These notes report only estimates from a machine-learned model of what the named methods would give, not calculations or measurements. Some random noise has been added.

In ML-r2SCAN, the interfacial work of separation associated with Sn(100)/B-type pentoxide-type Nb2O5(111) with Cr at 1 monolayer coverage between film and substrate (remark: not checked against measurements) is 1.1 J/m².
As for a layer of Ir(111) on a substrate of YF3(111) (β-YF3 structure) with 6.7 atoms/nm² of N sandwiched between them (remark: not checked against measurements), the relaxed work of adhesion with ML-r2SCAN comes out at 0.4 J/m².
This section concerns Ag(111)/N-ended ε-Fe2N-type Ta2N(11-21) with 2.9e14 Ti atoms per square centimetre between film and substrate (remark: not checked against measurements), whose separation energy per unit area (after relaxation, impurity kept on the side that minimizes the energy) in ML-r2SCAN is 1.52 J/m2.
Within the ML-r2SCAN approximation, the work of separation (relaxed, with the impurity staying on whichever surface gives the lower energy) for Au(111) deposited over Mg impurities at 1.1e15 cm⁻² on BaSO4(100) (baryte structure) (remark: not checked against measurements) takes the value about 0.2 J/m2.
The entry for Ba(110) deposited over Mn impurities at 1.3e15 cm⁻² on N-ended Ti3AlN(001) (antiperovskite structure) (remark: not checked against measurements) records the ML-r2SCAN work of separation as about 2.1 J/m².
If you need the relaxed separation work (lower of the values for leaving the impurity on the film or on the substrate) for the interface between Ni(111) and rutile-type IrO2(110) containing 5.0 B atoms per square nanometre (remark: this method has passed no lab check, and failed one on pairs that react), ML-r2SCAN+rVV10 gives 2.9 J/m2.
In this work, the work of adhesion (energy per area to part the interface into relaxed surfaces, leaving the impurity where the energy is lower) for In(101) in contact with cubic perovskite-type SrMoO3(110) across an interface containing C at a coverage of 1/3 ML (remark: this method has passed no lab check, and failed one on pairs that react) at the ML-r2SCAN+rVV10 level is 0.94 J/m2.
